# Surrogate-model predictions for real and hypothetical materials

| compound | theory | interface energy [J/m²] |
|---|---|---|
| W2B deposited on ZnS(001) | ML-r²SCAN | 2.03 |